ML estimates for known or invented materials (not calculations)

compound & symmetry & theory & remark & result \\
\hline
glassy 42Al2O3-36B2O3-14La2O3-8Y2O3 (mol%) & - & ML-r2SCAN & a learned potential made the glass & static relative permittivity εr 9.8 \\
glassy Ga13Ge9Si4S74 & - & ML-r2SCAN+D3 & a learned potential made the glass & energy of formation (E_form) -0.31 eV atom⁻¹ \\
Si channel with an a-B0.6La0.4O1.8In0.2 dielectric & - & ML-r2SCAN with hybrid band edges & a learned potential made the glass; this method failed a lab check & electron barrier height 1.59 eV \\
Ca2NpVO6(001) & P2_1/c, monoclinic & ML-r2SCAN+rVV10 & - & surface formation energy 1.36 J/m^2 \\